# ML estimates for known or invented materials (not first-principles results)

With ML-r2SCAN meta-GGA, we obtain for La and Sc on each other's sites in ScLa3B2 in P6/mmm, No. 191 (charge: 0) a close anti-site pair energy of 0.5 eV. Calculations on Nb and V on each other's sites in NbVO4F2 in P21, No. 4 (charge: 0) with ML-r2SCAN meta-GGA yield a close anti-site pair energy of 0.4 eV. Calculations on Nb and Sn on each other's sites in SnNbS2 in P63/mmc, No. 194 (charge: 0) with ML-r2SCAN meta-GGA yield a close anti-site pair energy of 5.6 eV. Calculations on Bi and Zr on each other's sites in BiZr3S6 in P6322, No. 182 (charge: 0) with ML-r2SCAN meta-GGA yield a close anti-site pair energy of 2.1 eV. With ML-r2SCAN meta-GGA, we obtain for Ge and Si on each other's sites in ordered TiGe1.5Si0.5 in C2221, No. 20 (charge: 0) a close anti-site pair energy of 0.0 eV. Calculations on Mg and Ti on each other's sites in MgTiO3 in P21/c (charge: 0) with ML-r2SCAN meta-GGA yield a close anti-site pair energy of 0.9 eV. Calculations on O and Se on each other's sites in Ge3SeO8 in P-1, No. 2 (charge: 0) with ML-r2SCAN+rVV10 yield a close anti-site pair energy of 6.8 eV. Calculations on Al and V on each other's sites in VAl3 in I4/mmm, No. 139 (charge: 0) with ML-r2SCAN meta-GGA yield a close anti-site pair energy of 3.1 eV. With ML-r2SCAN meta-GGA, we obtain for Tl and In on each other's sites in Li2InTlS4 in I-4, No. 82 (charge: 0) a close anti-site pair energy of 0.1 eV. With ML-r2SCAN meta-GGA, we obtain for Au and Cr on each other's sites in CrAu4 in I4/m, No. 87 (charge: 0) a close anti-site pair energy of 0.3 eV. With ML-r2SCAN meta-GGA, we obtain for Nb and Na on each other's sites in NaNb6Se8 in P-3 (charge: 0) a close anti-site pair energy of 2.9 eV. Calculations on Hg and Mg on each other's sites in HgMg2Te3 in Cc, No. 9 (charge: 0) with ML-r2SCAN+rVV10 yield a close anti-site pair energy of 0.0 eV. With ML-r2SCAN meta-GGA, we obtain for Bi and Ti on each other's sites in Bi2TiO5 in P-42c (charge: 0) a close anti-site pair energy of 1.6 eV. Calculations on Sb and La on each other's sites in LaSbO4 in C2/c (charge: 0) with ML-r2SCAN meta-GGA yield a close anti-site pair energy of 2.7 eV. With ML-r2SCAN meta-GGA, we obtain for Ru and Gd on each other's sites in Gd5Ru19Sb12 in P-31m, No. 162 (charge: 0) a close anti-site pair energy of 2.9 eV. With ML-r2SCAN meta-GGA, we obtain for Hf and Si on each other's sites in Hf7SiO16 in P1 (charge: 0) a close anti-site pair energy of 1.1 eV. With ML-r2SCAN+U, we obtain for La and Y on each other's sites in YLaO3 in Pnma (charge: 0) a close anti-site pair energy of 1.0 eV. Calculations on Ca and Sn on each other's sites in CaSnO3 in R3c, No. 161 (charge: 0) with ML-r2SCAN meta-GGA yield a close anti-site pair energy of 2.1 eV. With ML-r2SCAN meta-GGA, we obtain for Pt and Au on each other's sites in PtAg2Au9 in P4/mmm, No. 123 (charge: 0) a close anti-site pair energy of 0.1 eV. With ML-r2SCAN meta-GGA, we obtain for Y and Ta on each other's sites in YTa3N4 in Pm-3m, No. 221 (charge: 0) a close anti-site pair energy of -0.5 eV. Calculations on Sn and Zn on each other's sites in inverse spinel Zn2SnO4 in P4122, No. 91 (charge: 0) with ML-r2SCAN meta-GGA yield a close anti-site pair energy of 0.6 eV. With ML-r2SCAN meta-GGA, we obtain for Cd and Cu on each other's sites in ZrCuCd2 in I4/mmm, No. 139 (charge: 0) a close anti-site pair energy of 0.6 eV. With ML-r2SCAN meta-GGA, we obtain for Si and Rh on each other's sites in Y3Rh4Si4 in C2/m, No. 12 (charge: 0) a close anti-site pair energy of 1.6 eV. With ML-r2SCAN+rVV10, we obtain for Lu and Tl on each other's sites in TlLuTe2 in R-3m, No. 166 (charge: 0) a close anti-site pair energy of 1.9 eV.